C3H12Ga2N2Se7 [P-4m2, No. 115] / ML-G0W0 with spin-orbit coupling / predicted energy band gap: 3.0 eV
Be2MnO3 [Pna21, No. 33] / ML-HSEsol / predicted energy band gap: 4.5 eV
RbAg3ZrS4 [R3m] / ML-HSEsol / predicted energy band gap: 2.5 eV
MnSnI4Br4 [C2/m, No. 12] / ML-hybrid DFT (HSE06) / predicted energy band gap: 0.6 eV